Output of a DFT surrogate:

At the ML-HSE level, a Li vacancy defect (Vac_Li) in trigonal LiMg₂GaTe₄ (P3) (remark: further charges may be stable) shows a transition level above valence band (0/-1) of 0.46 eV.
According to ML-r2SCAN+rVV10, Pd (001) bonded to CrB-type VB (101) (remark: this method failed a lab check) has a work of separation of 4.40 J/m².
At the ML-r²SCAN level, tetragonal RuPd₂Zn₃ (P4/mmm) shows a shear modulus of 64 GPa.
At the ML-r2SCAN+rVV10 level, CuSnTe2 (P4/mmm) shows a bulk modulus of 61 GPa.
According to ML-r²SCAN, hexagonal La₃BeScS₇ (P6₃) has an estimated band gap of 2.10 eV.
At the ML-r²SCAN level, a (041) slab of orthorhombic CrNi₅Pt₂ (Pbam) shows a surface energy of 1.95 J/m².
According to an ML model of a dielectric-dependent hybrid + spin-orbit coupling, the interface of β-Al₀.₅In₀.₂₅Ga₁.₂₅O₃ with β-AlGaO₃ on β-In₀.₂₅Ga₁.₇₅O₃(010) (remark: this method failed a lab check) has an electron barrier from the first layer into the second of 0.77 eV.
At the ML-HSE level, triclinic C₂₃H₁₄O (P1̄) shows an estimated band gap of 2.55 eV.
At the ML-r²SCAN level, amorphous SiO2/HfO2 with an oxide layer of 75% Ti and 25% Zr (remark: a learned potential made the glass; this method failed a lab check; the HfO2 is largely crystalline) shows a threshold shift of -0.066 V.
At the ML-r2SCAN+rVV10 with HSE06 band edges level, a RbLuS₂ (0001) (R3̄m)/KMgF₃ (100) (Pm3̄m) stack shows a valence offset (film less substrate) of 6.54 eV.
At the ML-HSE06 with spin-orbit coupling where it matters, averaged at 300 K, over all directions level, orthorhombic Tl₂Cu₂SnSe₄ (Fmm2) shows a mean hole mass in HSE06 of 0.74 mₑ.
At the ML-r²SCAN level, SrHf4Sc4Ta2O20 (Amm2) shows an energy of formation of -3.63 eV per atom.
According to ML-r2SCAN+rVV10, amorphous Sb23As15P9Se53 (remark: a learned potential made the glass) has a Young's modulus of 18.5 GPa.
At the ML-r²SCAN level, tetragonal Cu₃Ni₉Te₂Se₁₄ (P4mm) shows an energy of formation of -0.26 eV per atom.
According to ML-r²SCAN, the (112) surface of Li3Ba2ZnSb4 (P-4m2) has a work function of 3.54 eV.
At the ML-r2SCAN+rVV10 level, triclinic C₁₂H₁₂N₂O₂S (P1̄) shows a hole mass of 8.5 m_e.
According to ML-r2SCAN+rVV10, TiC (100) (Fm3̄m) deposited on LaN (100) (Fm3̄m) (remark: this method failed a lab check) has a work of separation of 1.34 J/m².
At the ML model of a learned potential level, amorphous As38Sb12Ga50 shows a density of 5.00 g/cm³.
According to ML-r2SCAN with HSE06 band edges, InGaP₂ (110) covered by YS (remark: this method failed a lab check) has an electron barrier of 0.91 eV.
According to ML-r2SCAN+rVV10, amorphous Mo32N29Ti39 at 2.477 g/cm³ (remark: a learned potential made the glass) has a formation energy of -0.72 eV/atom.
At the ML-r²SCAN level, hexagonal Dy₃CuGeSe₇ (P6₃) shows a hole mass of 0.93 m_e.
At the ML-r2SCAN+U level, monoclinic Na₃In₂SbO₆ (C2/m) (remark: without LO-TO splitting) shows a top optical phonon of 540 cm⁻¹.
According to ML-r2SCAN with hybrid band edges, Sc₀.₈Ho₀.₂O₁.₀₉N₀.₂₇ in contact with GaN (remark: a learned potential made the glass; this method failed a lab check; 4f levels left out) has an electron barrier of 1.26 eV.
At the ML-r2SCAN+rVV10 level, monoclinic IrNCrO₇ (Cc) shows an energy of formation of -0.95 eV per atom.
At the ML-r²SCAN level, GaP (100) covered by NbN shows an interface energy of 0.68 J/m².
At the ML-r²SCAN level, a crystalline MoPd gate electrode on HfO₂, with 4.5 interfacial O atoms per nm² (remark: a learned potential made the glass) shows a unrelaxed work of separation of 2.60 J/m².
According to ML-r2SCAN with HSE06 band edges, a Si dopant on a La site (Si_La) in orthorhombic La₃GaO₆ (Cmc2₁) (at the chemical potential limit most favorable to the defect) (remark: further charges may be stable) has a formation energy with Fermi level in mid gap of 2.49 eV.
According to ML-r2SCAN+rVV10 with HSE06 band edges, Ni (001) bonded to X2 oxyorthosilicate-type Y₂SiO₅ (1̄11) has an electron barrier of 2.95 eV.
According to ML-r2SCAN+U, VIrF6 (P-1) (remark: without LO-TO splitting) has a top optical phonon of 593 cm⁻¹.
According to ML-r²SCAN, rhombohedral V₂Cu₂Ge (R3̄m) has a plasma frequency of 3.20 eV.
According to ML-DD-r2SCANH with spin-orbit coupling, Cu2GeSiS4 (I-42m) has an estimated band gap of 1.63 eV.
At the ML-r²SCAN level, a (0001) slab of hexagonal Ba₂Ni₁₂Ge₇ (P6̄) shows an adsorption energy of OOH by r2SCAN of 2.10 eV.